1. NiCoV2O7 (C2, No. 5): ML-r2SCAN+U and HSE06 static dielectric constant ε0 11.5
2. Sr2NaRuO6 (R3, No. 146): ML-HSE high-frequency relative permittivity 6.09
3. a-SiO2/a-HfO2 interface with Gd–Yb oxide interlayer (cation ratio 50:50): ML-r²SCAN (remark: a learned potential made the glass; this method failed a lab check; the HfO2 is largely crystalline) Vth change -0.374 V
4. In0.4375Al0.5625As0.25Sb0.75/Al0.1875Ga0.8125Sb heterojunction (substrate: InAs(001)): ML-HSE06+SOC (remark: this method failed a lab check) hole barrier from In0.4375Al0.5625As0.25Sb0.75 into Al0.1875Ga0.8125Sb -0.21 eV
5. amorphous Al55B27Si18 oxide: ML-r²SCAN (remark: a learned potential made the glass) static relative permittivity εr 6.04
6. C16H23N3O6 (P1, No. 1): ML-r2SCAN+rVV10 hole effective mass 10.3 m0
7. CaZr7Ga16Pd2Ru21 (P-3m1): ML-r²SCAN ΔHf -0.57 eV atom⁻¹
8. V2O5 (P2_1/m, No. 11), Li interstitial: ML-HSE (remark: further charges may be stable) donor level (0/+) above Ev 2.53 eV
9. RuAl (110) bonded to rutile-structured GeO2 (110): ML-r2SCAN+rVV10 with HSE06 band edges Schottky barrier height for electrons 0.80 eV
10. La3Ag8Co3 (C2/m), neutral La vacancy, La-rich: ML-r²SCAN defect formation enthalpy ΔHf 2.92 eV
11. ZnBeS2 (01-13) surface (P3m1, No. 156): ML-r²SCAN E_vac − E_VBM 6.40 eV
12. Ni2Ge on AlGaN2(0001): ML-r2SCAN with HSE06 band edges (remark: this method failed a lab check) Schottky barrier height for electrons 1.90 eV
13. CsTm4Pt2S9 (Fmmm, No. 69): ML-r2SCAN+rVV10 modulus of rigidity (G) 22.6 GPa
14. a-SiO2/a-HfO2 interface with La–Ag oxide interlayer (cation ratio 75:25): ML-r²SCAN (remark: a learned potential made the glass; this method failed a lab check; the HfO2 is largely crystalline) Vth change -0.815 V
15. amorphous S62Ta24Al9Y5 oxynitride with 17% N: ML-r²SCAN (remark: a learned potential made the glass) formation energy -2.22 eV atom⁻¹
16. Sn (Fd-3m), dilute Nb solute: ML-r²SCAN E_sol relative to the pure solute element 2.75 eV
17. MgBeSi2P4 (I-4), C on P's site: an ML model of the study of a defect (r2SCAN, against HSE06's band edges, with one trapped carrier's self-interaction removed) (remark: further charges may be stable) defect formation energy at mid-gap under the most favorable growth conditions 1.91 eV
18. K6OBr2F2 (C2/m, No. 12): ML-r2SCAN+rVV10 predicted band gap 1.84 eV
19. CuScO2 (R-3m, No. 166), C at the O position: ML-r2SCAN with HSE06 band edges (remark: further charges may be stable) acceptor ionization energy (-/0) 1.72 eV
20. monolayer MoSe2 on Rh(100): ML-r2SCAN+rVV10 with HSE06 band edges (remark: this method failed a lab check) Schottky barrier height for electrons 0.90 eV
21. Y2Pt8P (Amm2, No. 38): ML-r²SCAN predicted band gap 0.00 eV
22. Li5VO(PO4)2 (Ibam, No. 72): ML-r2SCAN+U hole effective mass 8.0 m0
23. Sr0.5Pb0.5SnO3/PbTi0.75Ge0.25O3 heterojunction (substrate: KTaO3(001)): an ML model of a dielectric-dependent hybrid+SOC (remark: this method failed a lab check) electron barrier from Sr0.5Pb0.5SnO3 into PbTi0.75Ge0.25O3 -0.45 eV
24. MgRh6Ga5 (Immm): ML-r²SCAN modulus of rigidity (G) 95 GPa